Estimates, from a fitted model

# ML-estimated elastic stiffness constant C12 [GPa]
Ta3Bi (#223) 100
Co2Cu 140
Sc7Rh 53
In0.7Hg0.3 (#139) 38
MoHf1.773Zr0.197 100
Co1.4Mo11.6 170
Ca3Pd2 29
Cu0.01Eu0.99Te (#225) 6.9
VGaS4 9
fluorine (F) 3.6
Y3Tl 35
Cu3Mn 110
Y3Lu4Ni29B10 120
SnPdFe2 120
SrCoO2 80
Ce0.89La0.11O1.885 (#225) 110
FeAlS3 38
Ce3Si5 43
Zn2Cd 41
Se2O5F2 10
Cu0.98Au0.02 120
Al4.8Ga0.2Pt (#216) 69
K4Os2OBr10 11
KRbI2 4.8
MoNbTi 130
Zr1.03Se1.8S0.2 26
Fe0.83Ni0.17 130
RuSi2 120
SrZnAs2F14 18
GeRh3 180